formula & space group & theory & result \\
\hline
magnesium zinc sulfide MgZnS₂ & No. 44 & ML-r²SCAN+rVV10 & shear modulus 25.6 GPa \\
KNO₂ & No. 14 & ML-DFT-r2SCAN & mean lattice thermal conductivity with one isotope of each element at 300 K by the Boltzmann equation in r2SCAN 1.05 W/(m K) \\